These calculated values have been blurred a little, so none is exact

approximate r2SCAN gives Se migration by the vacancy mechanism in SiC (P63mc) (4H, on Si's site, paired with a vacancy of Si, charge -2) a migration barrier (within the (0 0 1) plane) of 5.29 eV.